# Output of a DFT surrogate for known or invented materials

When BaYFe6 [R3m] is calculated with ML-r2SCAN, the predicted band gap is 0.00 eV.
We ran ML-r2SCAN on Pd5WAs2 [Immm] and found that its predicted band gap is 0.00 eV.
When the Pr-Ni-In compound PrNi9In2 [No. 123] is calculated with ML-r2SCAN (remark: 4f levels left out), the predicted band gap is 0.00 eV.
When the Ca-Mg-Nb compound CaMg3Nb5 [No. 12] is calculated with ML-r2SCAN, the predicted band gap is 0.00 eV.
When silicon telluride [No. 5] is calculated with ML-r2SCAN+rVV10, the predicted band gap is 1.62 eV.
We ran ML-r2SCAN on K2LiBi9O15 [C2/m] and found that its predicted band gap is 2.43 eV.
When Bi7Cu16HfO32 [P-6m2] is calculated with ML-r2SCAN+U, the predicted band gap is 0.00 eV.
When the hafnium technetium oxide Hf2TcO6 [No. 136] is calculated with ML-r2SCAN+U, the predicted band gap is 1.96 eV.